Predictions of a model fitted to DFT for known or invented materials.

compound & symmetry & system & theory & ionisation energy [eV] \\
\hline
Rb$_2$MnCl$_4$ & I4/mmm & (001) face & ML-r2SCAN+rVV10 & 5.28 \\